Approximate values: calculated results with some random noise added.

Our approximate r²SCAN estimate of the lowest energy found relative to the nearest pair (charge +2, 4.28 Å apart) for a vacancy–titanium defect pair (V$_{\mathrm{O}}$–Ti$_{\mathrm{Hf}}$) in monoclinic hafnium oxide (P2$_{1}$/c, monoclinic) is about 0.27 eV.
Applied to a bismuth–boron defect pair (Bi$_{\mathrm{Ge}}$–B$_{\mathrm{Ge}}$) in germanium, approximate r²SCAN gives the lowest energy found relative to the nearest pair (charge 0, 5.68 Å apart) as 0.19 eV.
Using approximate r²SCAN, we find that the lowest energy found relative to the nearest pair (charge -1, 3.65 Å apart) for a sulfur–magnesium defect pair (S$_{\mathrm{O}}$–Mg$_{\mathrm{Ga}}$) in β-gallium oxide (C2/m, monoclinic) is about -0.18 eV.
System: Sc on Si's site next to Si on C's site in 4H-SiC (P63mc); functional: approximate r²SCAN; lowest energy found relative to the nearest pair (charge -1, 3.15 Å apart): -1.18 eV.
In approximate r²SCAN, the lowest energy found relative to the nearest pair (charge +1, 4.54 Å apart) associated with a tin–phosphorus defect pair (Sn$_{\mathrm{Ga}}$–P$_{\mathrm{N}}$) in gallium nitride is -0.2 eV.
Modelling a cadmium–beryllium defect pair (Cd$_{\mathrm{In}}$–Be$_{\mathrm{In}}$) in indium phosphide with approximate r²SCAN, one finds that the lowest energy found relative to the nearest pair (charge -2, 5.91 Å apart) is -0.03 eV.
In this work, the lowest energy found relative to the nearest pair (charge -1, 4.4 Å apart) for Sc on Si's site next to Si on C's site in 4H-SiC (P63mc) at the approximate r²SCAN level is -0.29 eV.
The predicted lowest energy found relative to the nearest pair (charge 0, 4.75 Å apart) for a vacancy–carbon defect pair (V$_{\mathrm{O}}$–C$_{\mathrm{O}}$) in monoclinic zirconia, using approximate r²SCAN, is 1.1 eV.
